Estimates, from a fitted model

Table. ML-estimated fundamental band gap [electron volts].
Ba3In2Sb1.6P2.4O16 = 3.6
Cs2Hg3(GeS4)2 = 2.8
Ni2S3O8 = 4.0
Ga2Sn0.8Ge0.2S = 1.0
KF0.9Cl0.1 = 9.3
K5SiSb3 = 1.2
Cl2Gd2Sn = 0.64
Tb3GdTl4Te8 = 1.0
Li0.3Mg1.7SiO4 = 7.9
TiCo4RuO8 = 1.3
CoSbO3 = 2.4
F5SiTl = 6.7
Ga2ZrPbS6 = 2.1
tellurium dibromide = 1.9
Ga3.94Lu0.06TiO8 = 3.6
Ag1.5Ba6Sn5.5S16 = 1.9
Na2Te4SnHg = 0.9
Ba3Sn0.67Bi2.33Se8 (Pnma) = 0.72
Zn2Si2PbO8 = 3.3
Cu3NbS3.96Se0.04 = 2.6
La0.8Pr0.2NbO4 = 4.3
CsZn3Si2Sn3As9 = 1.1
BeAg2SnSe4 = 1.6
K0.4Rb0.6Br = 6.9
Bi2Te0.14Se2.86 = 0.41
C0.92Ti0.08 = 1.6
tetragonal Pb0.66Sr0.34FI (P4/nmm) = 3.0
GaSe0.13Te0.87 = 1.5
Y3Re3O11 = 0.43
Mg2Cd2Cu6Sn3S13 = 1.5
Cd0.85Hg0.15Se = 1.1
CuLaSSe (P4/nmm) = 2.0